The numbers that follow are not calculations or measurements: all are machine-learned estimates of what the specified method would give. Some random noise has been added.

The value we adopt for the ML-r2SCAN separation energy per unit area (after relaxation, impurity kept on the side that minimizes the energy) of a layer of Sb(0001) on a substrate of LaOBr(001) (matlockite structure) with 2.9 atoms/nm² of O sandwiched between them (remark: not checked against measurements) is about 0.0 J/m².
The table lists the ML-r2SCAN relaxed work of adhesion for an interface holding an amount of F equivalent to 0.42 ML between Cr(110) and VSi-ended A15-type V3Si(001) (remark: not checked against measurements) as 2.9 J/m2.
Note that the ML-HSE06 defect binding energy (pair and separate parts all uncharged, positive means bound) for the nearest-neighbour pair of Y at a site normally held by Ge and Zr occupying one Ge site in germanium is about 2.4 eV.
The ML-r2SCAN result for the segregation energy (best interface site versus semiconductor bulk, negative values favour pile-up) of the Cr interstitial placed at the YGe-on-Si(111) interface (remark: an idealized interface) is -1.7 eV.
Checked the ML-r2SCAN+rVV10 relaxed separation work for Pt(111) on PdCoO2(01-12) (delafossite structure) with F at an areal density of 1.9 nm^-2 between them (remark: this method has passed no lab check, and failed one on pairs that react) and got 1.4 J/m².
The interfacial work of separation (both surfaces relaxed, impurity retained by the one that binds it more strongly) for α-cristobalite-type SiO2(101) coated with Pt(111), with 4.9 S atoms per square nanometre at the boundary (remark: not checked against measurements), according to ML-r2SCAN, is 0.1 J/m².
The interfacial dopant segregation energy obtained with ML-r2SCAN for the Au/Ge(111) heterointerface hosting a single Ti interstitial (remark: an idealized interface) is -1.96 eV.
The predicted defect-pair binding energy for the N_i defect immediately neighbouring the Sr_Ge substitutional defect in SiGe, ordered as zinc blende (the real alloy is random) (remark: all defects neutral), using ML-HSE06, is 2.60 eV.
In ML-HSE06, the neutral binding energy (referenced to the two isolated neutral defects, positive if pairing is favoured) associated with the 1NN complex of Ti at an interstitial site with a single O atom replacing Ge in germanium is about 3.29 eV.
For reference, the ML-r2SCAN+rVV10 work of separation for V(110)/TeO2(101) (paratellurite structure) with 9.3 B atoms per square nanometre between film and substrate (remark: this method failed a lab check: a work of adhesion's change between two substrates) is 3.0 J/m2.
Based on ML-r2SCAN, the segregation energy (negative when the best interface site is more stable than a site inside the semiconductor) for one S atom in place of a host Si atom at the interface of Si(001) with an overlayer of amorphous Zr0.7La0.3O1.85 (remark: an idealized interface; a learned potential made the glass) is estimated at about -0.9 eV.
In the case of P substituting for Si at the interface between IrO2 (rutile type) and Si(110) (remark: an idealized interface), the segregation energy (negative when the best interface site is more stable than a site inside the semiconductor) from ML-r2SCAN is -0.9 eV.
